{"compound": "baddeleyite-type hafnium oxide (1̄11) covered by scandium trialuminide (111)", "method": "ML-r2SCAN+rVV10 with HSE06 band edges", "electron barrier [eV]": 1.58}
{"compound": "Ba₄Mg₂Sb₂S₃", "space_group": "P3̄m1", "system": "neutral Vac_S, S-rich conditions", "method": "ML-r2SCAN+rVV10", "formation energy [eV]": 5.17}
{"compound": "intermetallic Ni₄Mg₃Al", "space_group": "P4/mmm", "method": "ML-r2SCAN", "predicted band gap [eV]": 0.00}
{"compound": "intermetallic Sr₄MgIn", "space_group": "C2/c", "method": "ML-r2SCAN", "predicted band gap [eV]": 0.00}
{"compound": "potassium lithium palladium fluoride (K₂LiPdF₆)", "space_group": "I4/mmm", "method": "ML-r2SCAN", "mean electron effective mass [electron masses]": 3.4}
{"compound": "chromium tin selenide (Cr₅SnSe₈)", "space_group": "Cm", "method": "ML-r2SCAN", "formation energy [eV per atom]": -0.73}
{"compound": "manganese indium zirconium sulfide (MnIn₂Zr₂S₆)", "space_group": "C2/m", "system": "(312̄) surface", "method": "ML-r2SCAN", "ionization potential [eV]": 4.89}
{"compound": "4H-SiC with an amorphous Tm₂Ba₂O₅ overlayer", "method": "ML-r2SCAN with hybrid band edges", "remark": "a learned potential made the glass; this method failed a lab check; 4f levels left out", "electron barrier [eV]": -0.18}
{"compound": "Ba₂NF (101̄4)/niobium (111) junction", "method": "ML-r2SCAN+rVV10", "remark": "this method failed a lab check", "work of separation [J/m²]": 2.01}
{"compound": "interface of β-Al₀.₂₅In₀.₂₅Fe₁.₅O₃ with β-AlGaO₃, coherently strained to (001)-oriented β-Al₀.₇₅Ga₁.₂₅O₃", "method": "an ML model of a dielectric-dependent hybrid + spin-orbit coupling", "remark": "this method failed a lab check", "electron barrier from the first layer into the second [eV]": 1.06}
{"compound": "STi(AsO4)2", "space_group": "I-4m2", "method": "ML-HSE06", "predicted band gap [eV]": 3.37}
{"compound": "barium gadolinium oxide (Ba₂GdO₄)", "space_group": "P6₃mc", "system": "(112̄1) surface", "method": "ML-r2SCAN+rVV10", "surface energy [J/m²]": 0.76}